Machine-learning estimates for known or invented materials:

Calculations on CaTi2Te5 in P-1 with ML-GGA-PBEsol yield a resistivity ρ at 300 K of 130 micro-ohm cm. With ML-r²SCAN, we obtain for Hf4C2BiSe in P-6m2 a resistivity ρ at 300 K of 23.4 micro-ohm cm. Calculations on UBi7H7N5 in #57 with ML-r²SCAN yield a resistivity ρ at 300 K of 61 micro-ohm cm. With ML-PBEsol + SOC, we obtain for HfMg2Sb2Pt12 in #123 a resistivity ρ at 300 K of 30.0 micro-ohm cm.